# Estimates from a network trained on simulations for possibly hypothetical materials

| Crystal | Symmetry | Method | Predicted minimum direct energy gap [eV] |
|---|---|---|---|
| FeZnSe₂ | No. 14 | ML-HSE | 2.27 |
| H₁₂C₇S₆N₁₄ | No. 9 | ML-HSE | 3.89 |
| NaGdCu₂F₈ | No. 97 | ML-r2SCAN+U+rVV10 | 3.31 |
| Hg₃TiO₂F₆ | No. 166 | ML-r2SCAN+rVV10 | 1.66 |